MgFeCu2 in P4/nmm, (201) surface | ML-r2SCAN meta-GGA | surface formation energy 1.5 J m⁻²